Estimated by a model fitted to DFT

estimated r2SCAN+rVV10 gives C2/m As2Te3(100) on R-3c AlF3(0001) an ideal work of separation of 0.22 J m-2.

estimated r2SCAN+rVV10 gives the trigonal Pr2O2S(0001)/cotunnite-type BaH2(001) interface an ideal work of separation of 0.88 J m-2.

estimated r2SCAN+rVV10 gives the orthorhombic Pb3O4(110)/4H-CdBr2(0001) [4H polytype] interface an ideal work of separation of 0.22 J m-2.

estimated r2SCAN+rVV10 predicts that the monoclinic Pt3Si(10-1)/hexagonal Zr5Si3(10-10) interface has an ideal work of separation of 4.9 J m-2.

estimated r2SCAN+rVV10 predicts that the B1 TbTe(100)/tetragonal LaCuOSe(102) interface (remark: this method failed a lab check: work of separation) has an ideal work of separation of 0.79 J m-2.

estimated r2SCAN+rVV10 gives the tetragonal Ni3P(110)/monoclinic CuAl(11-2) interface an ideal work of separation of 2.74 J m-2.

estimated r2SCAN+rVV10 predicts that the cubic CsAu(100)/cubic CsPbBr3(100) interface has an ideal work of separation of 0.65 J m-2.

estimated r2SCAN+rVV10 gives the trigonal Ni2In3(01-11)/MgCu2-type YNi2(111) interface an ideal work of separation of 2.92 J m-2.

estimated r2SCAN+rVV10 gives La(001) on top of C40-type NbSi2(0001) (remark: this method has passed no lab check, and failed one on pairs that react) an ideal work of separation of 2.65 J m-2.

estimated r2SCAN+rVV10 gives P42/n Zr3Si(110) on P63mc GaN(11-20) (remark: this method failed a lab check: work of separation) an ideal work of separation of 3.51 J m-2.

estimated r2SCAN+rVV10 gives R-3m B6P(01-12) on I41/amd BaCu2O2(100) an ideal work of separation of 2.51 J m-2.

estimated r2SCAN+rVV10 predicts that the orthorhombic SrCaGe(001)/orthorhombic PbBr2(001) interface has an ideal work of separation of 1.28 J m-2.